Formula; Space group; Method; Result
intermetallic HfHgIn; I4/mmm, No. 139; ML-DFT (r2SCAN); 700–1350 nm absorption cross section per volume of a sphere in water in the small-particle limit 5.07 μm²/μm³
palladium germanide Pd7Ge3; C2/m, No. 12; ML-DFT (r2SCAN); elastic stiffness constant C11 210 GPa
intermetallic Ta2CuZn; Pmma, No. 51; ML-DFT (r2SCAN); imaginary part of the dielectric constant due to interband transitions at 1.25 eV 29.6
Ca3In; P63cm; ML-DFT (r2SCAN); density of states at the Fermi level 0.394 per eV per atom